crystal	space group	theory	result
SnFeSc2	P4/mmm	ML-DFT (r2SCAN)	density of states at the Fermi level 0.547 per eV per atom
SiS (silicon monosulfide)	Imma	ML-r2SCAN+rVV10	energy offset between the first and second valence bands 1.882 eV